ML estimates for known or invented materials (not calculations):

ML-r2SCAN run on La3Se4/CdZnTe2(110) interface finished: specific interfacial energy = 0.19 J m-2
ML-r2SCAN run on Nb4AuAlC2 [P-6m2], (0001) face finished: energy of oxygen adsorption with the regularized-restored SCAN (r²SCAN) functional = -2.74 eV
ML-r2SCAN run on ReSi on ZnO(0001) finished: specific interfacial energy = -0.59 J m-2
ML-r2SCAN run on Ti3TaBe4 [Im-3m], (100) face finished: specific surface energy = 2.53 J m-2
ML-r2SCAN+U run on MnFeSbO6 [Pbcn], (001) face, from the bulk band edges finished: ionization potential = 7.37 eV
ML-r2SCAN+rVV10 run on TlCaBrCl2 [Cmcm] finished: E_f = -2.06 eV/atom
ML-r2SCAN run on Sm on InGaAs2(110) finished: specific interfacial energy = -3.46 J m-2
ML-r2SCAN run on MnPt3B [Pm-3m] finished: ωp = 3.81 eV
ML-r2SCAN+rVV10 run on InGaSe [Cmcm] finished: estimated bandgap energy = 0.00 eV
ML-r2SCAN with hybrid band edges run on a-Al0.9Ge0.1O1.45/Si gate stack (remark: a learned potential made the glass; this method failed a lab check) finished: conduction band discontinuity ΔEc (positive if higher in the insulator) = 1.33 eV
ML-r2SCAN+rVV10 with HSE06 band edges run on Cmcm BaPd(010) on Pnma LaInO3(001) (remark: this method failed a lab check) finished: n-type barrier height = 1.13 eV
ML-r2SCAN+rVV10 with HSE06 band edges run on CaMg2Sb2 [P-3m1], Li_Mg, in the growth that favours it most (remark: further charges may be stable) finished: energy of defect formation with the Fermi level at the gap centre = -0.16 eV
ML-HSE06 with spin–orbit coupling run on CdS–InGaAs (87.5% In) heterointerface on In0.0625Al0.9375Sb(001) (remark: this method failed a lab check) finished: conduction band discontinuity ΔEc (positive if higher in the second layer) = -0.42 eV
ML-r2SCAN+rVV10 run on non-crystalline (ZnO)0.592(P2O5)0.282(Ga2O3)0.127 (remark: a learned potential made the glass) finished: mass per unit volume = 3.89 g cm⁻³
ML-r2SCAN run on AuSnBi2 [P4/nmm] finished: bulk resistivity at room temperature = 35.5 μΩ cm
ML-r2SCAN run on ordered Mg0.5Cd0.25Zn0.25Te [I-42m] finished: isotopically pure average lattice thermal conductivity at 300 K (r2SCAN, BTE) = 6.6 W m-1 K-1
ML-PBEsol run on Ag2MgO2 [Aem2] finished: E_f = -1.11 eV/atom
ML-r2SCAN+rVV10 run on NaAlPo2 [I4/mcm], neutral Va_Al, Al-rich finished: E_form = 2.75 eV
ML-r2SCAN run on Hf4Ti2V8Ga6C7 [P-6] finished: B0 = 174 GPa
ML-HSE06 with spin–orbit coupling run on In0.4375Ga0.5625As0.375Sb0.625–AlGaSb (81.25% Al) heterointerface on InP(001) (remark: this method failed a lab check) finished: conduction band discontinuity ΔEc (positive if higher in the second layer) = 0.46 eV
ML-r2SCAN run on (Ca,Pr)Ox-inserted amorphous SiO2/HfO2 (inserted cations: 75% Ca, 25% Pr) (remark: a learned potential made the glass; this method failed a lab check; the HfO2 is largely crystalline) finished: Vth shift = -0.824 V
ML-HSE06 with spin–orbit coupling run on GaAsSb (31.25% Sb)–In0.9375Ga0.0625As0.3125P0.6875 heterointerface on GaP(001) (remark: this method failed a lab check) finished: conduction band discontinuity ΔEc (positive if higher in the second layer) = -0.38 eV
ML-r2SCAN run on Sr2Pt3O8 [C2/m], at 300 K finished: isotopically pure lattice thermal conductivity = 14.9 W m-1 K-1
ML-HSE06 with spin–orbit coupling run on InAsP (87.5% P)–In0.25Al0.75As0.25Sb0.75 heterointerface on In0.875Ga0.125As(001) (remark: this method failed a lab check) finished: conduction band discontinuity ΔEc (positive if higher in the second layer) = 0.93 eV